Surrogate-model predictions

* scheelite-type PbWO4(001) covered by Cr(110): ML-r2SCAN+rVV10 (remark: this method failed a lab check: a work of adhesion's change between two substrates) reversible work per unit area to separate the interface into two free surfaces 1.7 J m⁻²
* hexagonal PtSb(10-10)/cubic BaO(100): ML-r2SCAN+rVV10 (remark: this method failed a lab check: work of separation) work per unit area to separate the interface into two free surfaces 0.5 J m⁻²
* orthorhombic LaRh(001)/cubic ZrRu(100): ML-r2SCAN+rVV10 work per unit area to separate the interface into two free surfaces 3.2 J m⁻²
* cubic CoAl2O4(100)/monoclinic Pb2O3(10-1): ML-r2SCAN+rVV10 work per unit area to separate the interface into two free surfaces 1.4 J m⁻²
* FeB-type ZrSi(111) covered by Fe(110): ML-r2SCAN+rVV10 (remark: this method has passed no lab check, and failed one on pairs that react) reversible work per unit area to separate the interface into two free surfaces 3.7 J m⁻²
* scheelite-type CaMoO4(001) covered by Cu(111): ML-r2SCAN+rVV10 (remark: this method failed a lab check: a work of adhesion's change between two substrates) reversible work per unit area to separate the interface into two free surfaces 0.6 J m⁻²
* Pm-3m Ni3Si(100) on Pm-3m MgAu(100): ML-r2SCAN+rVV10 work per unit area to separate the interface into two free surfaces 3.1 J m⁻²
* rock salt-type TiN(110) covered by Ti(0001): ML-r2SCAN+rVV10 (remark: this method has passed no lab check, and failed one on pairs that react) reversible work per unit area to separate the interface into two free surfaces 4.6 J m⁻²
* fluorite-type NiSi2(111)/orthorhombic PbCl2(001): ML-r2SCAN+rVV10 (remark: this method failed a lab check: work of separation) work per unit area to separate the interface into two free surfaces 0.5 J m⁻²
* P63/mmc Cd(0001) on P-31c Ti6O(0001): ML-r2SCAN+rVV10 work per unit area to separate the interface into two free surfaces 2.8 J m⁻²
* α-Pt2Si(100)/cubic TiCoSb(110): ML-r2SCAN+rVV10 (remark: this method failed a lab check: work of separation) work per unit area to separate the interface into two free surfaces 3.2 J m⁻²
* I4/mmm Pt2Si(112) on Fm-3m AcH2(111): ML-r2SCAN+rVV10 work per unit area to separate the interface into two free surfaces 2.5 J m⁻²